Machine-learning estimates, not calculations

[ML-estimated r2SCAN+rVV10] TaN (10-11) (P-62m) deposited on TaB2 (10-11) (P6/mmm): work of separation = 2.86 J/m²
[ML-estimated r2SCAN+rVV10] P-3m1 Ta2C(0001) on I4/mcm Co2B(110): work of separation = 5.45 J/m²